Estimated by a model fitted to DFT

At the surrogate HSE06 level, one N atom in an interstitial position next to an extra F atom between lattice sites in monoclinic HfO2 (space group P21/c) (remark: shallow levels aren't counted) shows a E(+3/+2) − E_VBM of 0.38 eV.